ML-r2SCAN+rVV10 predicts that Ge30H44N2O4 in P-1, #2 has an effective mass of holes of 3.00 m_e. ML-r2SCAN+U, averaged at 300 K gives MoMg2Na3O6 in C2, #5 an average effective mass of holes of 14.6 m_e. ML-r2SCAN, averaged at 300 K, over all directions gives RhScZnO4 in Imma, #74 an average effective mass of holes of 2.10 m_e. ML-r²SCAN predicts that YAgW2O8 in I-4 has an effective mass of holes of 4.5 m_e.